To the reader: each result here is what a machine-learned model estimates the named functional would give, not a calculation or measurement. Some random noise has been added.

Result for a pair of adjacent defects in TiO2 (P42/mnm) comprising C occupying one Ti site and the Bi_O substitutional defect, ML-predicted HSE06 level, pair dissociation energy (energy needed to split the neutral pair into isolated neutral defects): about 2.2 eV.
The association energy (energy released on pairing, with all species neutral) obtained with ML-predicted HSE06 for the Hf interstitial trapped at a vacancy left by a missing B atom in zinc-blende BAs is 3.6 eV.
Going by ML-predicted HSE06, the binding energy (energy released when two neutral defects form a neutral pair) for one Ag atom adsorbed on the sheet directly beside an added H atom on top of the layer in monolayer MoTe2 should be 1.32 eV.
Method: ML-predicted HSE06; property: binding energy; structure: the Pd_Al substitutional defect and substitutional Mn on the Al site on neighbouring sites in zinc-blende AlAs (remark: all defects neutral); value: 0.9 eV.
Note on the O_i defect in the first coordination shell of substitutional Sb on the Zn site in wurtzite ZnO: pair binding energy (energy of the isolated neutral defects minus that of the neutral pair) with ML-predicted HSE06 is about 3.1 eV.
Estimated complex binding energy (sum of the two neutral formation energies minus that of the neutral pair) for tetragonal SrTiO3 with Pt at a site normally held by Ti sitting right next to the Ni interstitial (ML-predicted HSE06): 2.69 eV.
We report the ML-predicted HSE06 pair binding energy for a pair of adjacent defects in TiO2 (P42/mnm) comprising the Hf_i defect and the Mn_i defect (remark: all defects neutral) as -0.8 eV.
Going by ML-predicted HSE06, the neutral-pair binding energy (positive when the pair is more stable than its separate neutral parts) for In2O3 containing one Li atom in an interstitial position and Au on the In sublattice as nearest neighbours should be 1.3 eV.
In the case of a complex of interstitial N and Ru occupying one Zn site at nearest-neighbour separation in wurtzite ZnO, the pair dissociation energy (energy needed to split the neutral pair into isolated neutral defects) from ML-predicted HSE06 is 3.6 eV.
ML-predicted HSE06 | a single Re atom replacing Sr next to Mn at an interstitial site in tetragonal SrTiO3 | neutral complex binding energy | 4.1 eV
The defect-pair binding energy that ML-predicted HSE06 assigns to an interstitial Al atom paired with substitutional Pt on the Si site at nearest-neighbour distance in Si2N2O (remark: all defects neutral) is about 9.7 eV.
ML-predicted HSE06 | a complex of one Na atom in an interstitial position and C at a site normally held by Ti at nearest-neighbour separation in anatase TiO2 | pair dissociation energy (energy needed to split the neutral pair into isolated neutral defects) | 1.9 eV
The ML-predicted HSE06 value of the neutral-state binding energy for the nearest-neighbour pair of an added O atom on top of the layer and one Ge atom in place of a host Mo atom in monolayer MoSe2 is 1.1 eV.
For a system consisting of the nearest-neighbour pair of interstitial Mo and substitutional Br on the O site in rutile TiO2 (remark: all defects neutral), the ML-predicted HSE06 defect-pair binding energy is -0.64 eV.
The ML-predicted HSE06 value of the binding energy for Co at an interstitial site with Sb substituting for Ge as its nearest neighbour in quartz-type GeO2 (remark: all defects neutral) is 1.13 eV.
Based on ML-predicted HSE06, the binding energy (neutral pair relative to its separate neutral parts, positive if bound) for the first-neighbour pair formed by substitutional Te on the F site and one C atom in an interstitial position in fluorite CaF2 is estimated at about 2.3 eV.
For the binding energy (cost of moving the two defects far apart, all species neutral) for the 1NN complex of As substituting for Sr with an extra O atom between lattice sites in tetragonal SrTiO3, the ML-predicted HSE06 value is about 2.60 eV.
Within the ML-predicted HSE06 approximation, the pair binding energy (energy of the isolated neutral defects minus that of the neutral pair) for Au occupying one W site and an added W atom on top of the layer in adjacent positions in the monolayer WSe2 lattice takes the value 4.5 eV.
